# Estimates from a network trained on simulations for known or invented materials (not calculations)

amorphous Bi₀.₅₄P₀.₃Hf₀.₁₁B₀.₀₅O₁.₈₅₅ was studied in ML-r2SCAN with HSE06's shift (remark: a learned potential made the glass; this method failed a lab check), where its predicted E_Tauc equals 4.02 eV. amorphous Zn53Ta47 oxide was studied in ML-r2SCAN with HSE06's shift (remark: a learned potential made the glass; this method failed a lab check), where its predicted E_Tauc equals 4.57 eV. amorphous Y₀.₈₃P₀.₁₁Nb₀.₀₆O₁.₆₇ was studied in ML-r2SCAN with HSE06's shift (remark: a learned potential made the glass; this method failed a lab check), where its predicted E_Tauc equals 4.78 eV. Within ML-r2SCAN with HSE06's shift, amorphous AlOxNy (O:N = 92:8) (remark: a learned potential made the glass; this method failed a lab check) is found to have a predicted E_Tauc of 5.14 eV. amorphous Al43Mg30Si17Zr10 oxide was studied in ML-r2SCAN with HSE06's shift (remark: a learned potential made the glass; this method failed a lab check), where its predicted E_Tauc equals 5.71 eV. Within ML-r2SCAN with HSE06's shift, amorphous As₀.₁₁Sb₀.₂₆Te₀.₃₁S₀.₃₂ (remark: a learned potential made the glass; this method failed a lab check) is found to have a predicted E_Tauc of 0.93 eV. Within ML-r2SCAN with HSE06's shift, amorphous Sn₀.₅₆Ga₀.₂₇W₀.₁₇O₂.₀₃₅ (remark: a learned potential made the glass; this method failed a lab check) is found to have a predicted E_Tauc of 3.36 eV. amorphous Ge₀.₇₇Al₀.₁₆Sr₀.₀₇O₁.₈₅ was studied in ML-r2SCAN with HSE06's shift (remark: a learned potential made the glass; this method failed a lab check), where its predicted E_Tauc equals 4.59 eV. Within ML-r2SCAN with HSE06's shift, amorphous LaSiYOxNy (La:Si:Y = 53:45:2, O:N = 81:19) (remark: a learned potential made the glass; this method failed a lab check) is found to have a predicted E_Tauc of 4.51 eV. Within ML-r2SCAN with HSE06's shift, amorphous Si₀.₇₁Zr₀.₂₄Nb₀.₀₅O₂.₀₂₅ (remark: a learned potential made the glass; this method failed a lab check) is found to have a predicted E_Tauc of 5.33 eV. Within ML-r2SCAN with HSE06's shift, amorphous Ti₀.₆₄Zr₀.₃₆O₂ (remark: a learned potential made the glass; this method failed a lab check) is found to have a predicted E_Tauc of 4.14 eV. Within ML-r2SCAN with HSE06's shift, amorphous Hf₀.₅₂Ti₀.₂₈Bi₀.₂O₁.₉ (remark: a learned potential made the glass; this method failed a lab check) is found to have a predicted E_Tauc of 3.99 eV. amorphous As₀.₃₃Sb₀.₀₉P₀.₁₁S₀.₄₇ was studied in ML-r2SCAN with HSE06's shift (remark: a learned potential made the glass; this method failed a lab check), where its predicted E_Tauc equals 1.58 eV. amorphous Ba63Si37 oxynitride with 33% N was studied in ML-r2SCAN with HSE06's shift (remark: a learned potential made the glass; this method failed a lab check), where its predicted E_Tauc equals 3.26 eV. amorphous Hf₀.₄Ba₀.₂₉Si₀.₂₁Al₀.₁O₁.₆₆ was studied in ML-r2SCAN with HSE06's shift (remark: a learned potential made the glass; this method failed a lab check), where its predicted E_Tauc equals 5.74 eV. amorphous Te₀.₆₁Ti₀.₃₉O₂ was studied in ML-r2SCAN with HSE06's shift (remark: a learned potential made the glass; this method failed a lab check), where its predicted E_Tauc equals 3.58 eV.